Machine-learning estimates, not calculations

Calculations on MoP₂(010) (Cmc2₁) on Ba₂HfS₄(001) (I4/mmm) with ML-r²SCAN+rVV10 (remark: this method failed a lab check: work of separation) yield a work of separation of 0.64 J/m².
With ML-r²SCAN+rVV10, we obtain for Cu₂ZnSnS₄(100) (I4̄) on Ar(110) (Fm3̄m) a work of separation of 0.16 J/m².
With ML-r²SCAN+rVV10, we obtain for Ti₂AlN(101̄0) (P6₃/mmc) on NbRu(110) (P4/mmm) a work of separation of 2.62 J/m².
Calculations on W₂C(010) (Pbcn) on CrB₄(100) (Pnnm) with ML-r²SCAN+rVV10 yield a work of separation of 5.45 J/m².
With ML-r²SCAN+rVV10, we obtain for Na₂Se(110) (Fm3̄m) on CuAlSe₂(110) (I4̄2d) a work of separation of 0.59 J/m².
With ML-r²SCAN+rVV10, we obtain for HoTe(100) (Fm3̄m) on Sn(100) (I4₁/amd) a work of separation of 1.36 J/m².
With ML-r²SCAN+rVV10, we obtain for Gd₂BiO₂(101) (I4/mmm) on MgTiO₃(011̄2) (R3̄) (remark: this method failed a lab check: work of separation) a work of separation of 1.56 J/m².
Calculations on ScGe₂(001) (Cmcm) on BaAg₂(011) (Imma) with ML-r²SCAN+rVV10 yield a work of separation of 1.37 J/m².